Surrogate-model predictions for real and hypothetical materials (not first-principles results)

We ran ML-HSE on CuRhS2 (R-3m) and found that its electronic contribution to the dielectric constant is 9.5.

We ran ML-r²SCAN+D3 on amorphous Ge27Se63Si10 (remark: a learned potential made the glass) and found that its formation energy is -0.24 eV atom⁻¹.

When the (1 0 1) surface of SrCu3O3 (I-4m2, No. 119) is calculated with ML-r²SCAN, the surface energy σ is 0.81 J m-2.

When the In0.125Ga0.875As–Al0.3125Ga0.6875As0.9375Sb0.0625 heterointerface, strained to GaAs (001) is calculated with ML-HSE06 + spin-orbit coupling (remark: this method failed a lab check), the valence band offset Ev(In0.125Ga0.875As) − Ev(Al0.3125Ga0.6875As0.9375Sb0.0625) is 0.11 eV.

When the (110) surface of YCoGa3 (Pnma) is calculated with ML-r²SCAN, the surface energy σ is 1.35 J m-2.

When C4H12N10O8 (Cmcm, No. 63) is calculated with ML-r²SCAN+rVV10, the average electron effective mass is 8.6 m_e.

When the (112) surface of Sc9HfZr2 (P4/mmm) is calculated with ML-r²SCAN, the work function is 3.54 eV.

We ran ML-r²SCAN+U on Fe2S3 (ferric sulfide) (Pna21, No. 33) and found that its average electron effective mass is 4.4 m_e.

When Co2Ni2N (Pmma, No. 51) is calculated with ML-r²SCAN, the B0 is 220 GPa.

We ran ML-r²SCAN on the (010) surface of TaO(AsO4) (Cc) and found that its surface energy σ is 1.14 J m-2.

We ran ML-r²SCAN on a learned potential's paths on copper vacancy migration in CuV2O6 (copper metavanadate) (P-1, No. 2) (ion charge: 2, path: the easiest) and found that its migration energy ΔEm is 0.94 eV.

We ran ML-r²SCAN on the silicon–antimony anti-site defect pair in Zr5SiSb3 (P63/mcm, No. 193) (charge: 0) and found that its formation energy of a pair of neighbouring anti-site defects is 1.32 eV.

When amorphous As17Se67Ta16 is calculated with ML-r²SCAN (remark: a learned potential made the glass), the static k value is 13.2.

We ran ML-r²SCAN+rVV10 on K2LaNpS4 (P2/m, No. 10) and found that its hole eff. mass is 1.69 m_e.

When Pb15CoS48 (Cm) (at 300 K) is calculated with ML-r²SCAN, the isotopically pure lattice thermal conductivity is 0.59 W m⁻¹ K⁻¹.

We ran ML-HSE on MgZnY3CeS8 (Pmm2, No. 25) and found that its predicted energy band gap is 2.25 eV.